Properties predicted by machine learning

Crystal, Space group, Case, Theory, Remark, Result
GeC, P63mc, at 300 K, ML-r2SCAN, -, lattice contribution to thermal conductivity in the isotopically pure limit 304 W/(m K)
"LaInO3/AgTa0.5Nb0.5O3 interface, coherently strained to (001)-oriented SrHf0.25Ti0.75O3", -, -, an ML model of a dielectric-dependent hybrid + SOC, this method failed a lab check, valence band offset E_v(LaInO3) − E_v(AgTa0.5Nb0.5O3) -0.52 eV
HgPb3(211) surface, Pm-3m, -, ML-r2SCAN, -, work function φ 3.89 eV
"a-GeSiLuON (28.4 at.% Ge, 5.9 at.% Si, 2.6 at.% Lu, 44.2 at.% O and 18.9 at.% N)", -, -, ML-r2SCAN with HSE06's shift, a learned potential made the glass; this method failed a lab check, estimated E_g (Tauc) 3.77 eV
S5Se2TeZn8, P-42m, -, ML-r2SCAN, -, enthalpy of formation -0.86 eV/atom
Ba2Fe4O11Pr2, R-3m, -, ML-r2SCAN+U, -, valence-band hole effective mass 1.24 mₑ
B2CaO6Pt, R-3, -, ML-PBE0, -, enthalpy of formation -2.15 eV/atom
BaMg2Bi2(0001) with an Au(111) overlayer, -, -, ML-r2SCAN+rVV10 with HSE06 band edges, this method failed a lab check, n-type Schottky barrier 0.57 eV
CuScO2, P63/mmc, Sc on Cu's site, ML-HSE06, further charges may be stable, ε(+/0) − E_v 2.47 eV
BiGaO3(001) with a LaTe(100) overlayer, -, -, ML-r2SCAN+rVV10 with HSE06 band edges, this method failed a lab check, n-type Schottky barrier 0.07 eV
S3SeZn, P2_1/m, -, ML-r2SCAN+rVV10, -, estimated E_g 1.02 eV
amorphous Ge14Sb3Te83, -, -, ML-r2SCAN+rVV10, a learned potential made the glass, ΔE_f 0.09 eV/atom
F in hcp Co at 650 K, -, -, ML-r2SCAN, -, free energy of grain boundary segregation -1.13 eV
Y2IrTe, R3m, (11-20) surface, ML-r2SCAN+rVV10, -, surface formation energy 0.98 J/m²
amorphous La44Hf27Zr18Sc11 oxide, -, -, ML-r2SCAN+rVV10, a learned potential made the glass, tensile modulus 108 GPa
Nd2O2Se(01-11) with a HfSi(110) overlayer, -, -, ML-r2SCAN+rVV10 with HSE06 band edges, this method failed a lab check; 4f levels left out, n-type Schottky barrier 0.93 eV
monolayer MoSSe (S side down) on NbSe2, -, -, ML-r2SCAN+rVV10 with HSE06 band edges, this method failed a lab check, n-type Schottky barrier 1.18 eV
Cs16Ge2PRu2, Pmmm, (001) surface, ML-r2SCAN, -, work function φ 1.83 eV
CoGe(011) surface, Pnma, -, ML-r2SCAN, -, NH3 adsorption energy (r2SCAN) -0.90 eV
BiCsCuLi(0001) surface, P-3m1, -, ML-r2SCAN+rVV10, -, ionization potential (IP) 1.35 eV
YSc2TlO6, R-3, interstitial Zn, "an ML model of the study of a defect (r2SCAN, against HSE06's band edges)", further charges may be stable, "E_form (mid-gap Fermi level, growth conditions favoring the defect) 1.93 eV"
CdHgS4Zn2, I-4, -, ML-r2SCAN, -, r2SCAN-calculated ε_inf 6.18
film of Tl(0001) on CaTiO3(100), -, -, ML-r2SCAN+rVV10 with HSE06 band edges, -, n-type Schottky barrier 0.19 eV
film of TiN(001) on AlF3(10−10), -, -, ML-r2SCAN+rVV10, this method failed a lab check, reversible work per unit area to separate the interface into two free surfaces 0.50 J/m²